Machine-learning estimates, not calculations

| crystal | symmetry | case | method | remark | transition level ε(+/2+) measured down from the CBM [eV] |
|---|---|---|---|---|---|
| zinc-blende InP | F-43m | Zn on In's site next to interstitial vanadium (V, which isn't a vacancy) | surrogate HSE06 | shallow levels aren't counted | 0.61 |